compound & symmetry & system & method & remark & result \\
\hline
Mg$_{4}$P$_{6}$N$_{12}$S & I$\bar{4}$3m, No. 217 & antisite S on the Mg sublattice (SMg) & ML-HSE06 & further charges may be stable & transition level ε(0/−1) measured from the VBM 2.77 eV \\
In0.3125Ga0.6875As/Al0.6875Ga0.3125As0.6875Sb0.3125 on GaAs(110) & - & - & ML-HSE06 + spin-orbit coupling & this method failed a lab check & CBO (Al$_{0.6875}$Ga$_{0.3125}$As$_{0.6875}$Sb$_{0.3125}$ relative to In$_{0.3125}$Ga$_{0.6875}$As) 0.33 eV \\